Every entry in this file is a machine-learned estimate of what the listed functional would return, not a calculated or measured result. Some random noise has been added.

Estimated pair stabilization energy (energy saved by combining two neutral defects into a neutral complex) for a defect pair in ML WSe2 with a single Zr atom replacing W next to one Ti atom adsorbed on the sheet (ML-estimated hybrid DFT (HSE06)): 1.82 eV.
The entry for the Co_N–Mo_Si complex in sinoite (Si2N2O) records the ML-estimated hybrid DFT (HSE06) association energy for neutral defects (positive if bound) as 1.8 eV.
For Sc on In's site next to Ti on In's site in zinc-blende InP (F-43m), the pair binding energy (positive means attraction) for neutral defects expected from ML-estimated hybrid DFT (HSE06) is 0.23 eV.
Checked the ML-estimated hybrid DFT (HSE06) pairing energy (neutral defects, energy released on pairing) for vanadium in an interstitial position next to Ru in an interstitial position in bixbyite In2O3 and got about 1.5 eV.
Property: binding energy (positive if they attract) (between neutral defects); system: Si on Mo's site next to interstitial Li in 2H-MoS2 (P63/mmc); ML-estimated hybrid DFT (HSE06) value: 1.2 eV.
For an Au–W defect pair (Au_i–W_i) in h-boron nitride (No. 194), the E_b (isolated defects minus complex) for neutral pair from neutral constituents expected from ML-estimated hybrid DFT (HSE06) is 3.0 eV.
If you need the E_b (neutral pair from neutral constituents, positive if bound) for a defect pair of a Zr interstitial and a Zn interstitial in 2H-AlN, ML-estimated hybrid DFT (HSE06) gives 0.3 eV.
The value we adopt for the ML-estimated hybrid DFT (HSE06) binding energy (positive if they attract) (between neutral defects) of the (Pd_Sc–F_O) defect complex in C-type Sc₂O₃ is about 1.63 eV.
In ML-estimated hybrid DFT (HSE06), the binding energy E_b for neutral pair from neutral constituents (energy released on pairing) associated with a pair made of a substitutional aluminum impurity at the germanium site and a substitutional niobium impurity at the germanium site (Al_Ge–Nb_Ge) in α-quartz GeO2 is about 4.3 eV.
The ML-estimated hybrid DFT (HSE06) prediction for the pairing energy for neutral defects (energy cost of separating the pair) of C on O's site next to interstitial Cu in tetragonal SrTiO3 (I4/mcm) is about 3.33 eV.
The ML-estimated hybrid DFT (HSE06) data give the E_bind (neutral pair from neutral constituents, positive if bound) for a pair made of Ge incorporated on the Mo sublattice and Si incorporated on the S sublattice (Ge(Mo)–Si(S)) in 2H-MoS2 as 1.54 eV.
Turning to Cr<sub>Al</sub>–W<sub>Al</sub> in wurtzite AlN, the ML-estimated hybrid DFT (HSE06) E<sub>b</sub> (neutral defects, > 0 is attractive) amounts to 0.6 eV.
If you need the association energy for neutral defects (energy released on pairing) for the Ca_La-V_O associate in A-La₂O₃, ML-estimated hybrid DFT (HSE06) gives about 4.3 eV.
